Estimated by a model fitted to DFT

At the estimated HSE06 level, the nearest-neighbour configuration of a vacant O site and the Cu_i defect in monoclinic HfO2 shows a fixed-charge binding energy (q = 0) of 1.71 eV.
According to ML-predicted HSE06, the nearest-neighbour pair of the Cu interstitial and the Te-on-C substitution in 4H-SiC has a complex binding energy, Te_C(+2) + Cu_i(+1) → Te_C–Cu_i(+3) of -0.71 eV.